Formula & Method & Remark & Predicted E_g (Tauc) [eV] \\
\hline
Sr0.43Nb0.27Hf0.19Ge0.11O1.705 glass & ML-r2SCAN with HSE06's shift & a learned potential made the glass; this method failed a lab check & 4.80 \\